Calculated results with some random noise added

[approximate HSE06] wurtzite GaN, C on N's site next to interstitial Ga: neutral complex dissociation energy = 3.59 eV
[approximate HSE06] monoclinic HfO2 [P21/c], single Sr atom replacing Hf as a nearest neighbour of a single N atom replacing O: binding energy of the pair in charge state +2 = 3.09 eV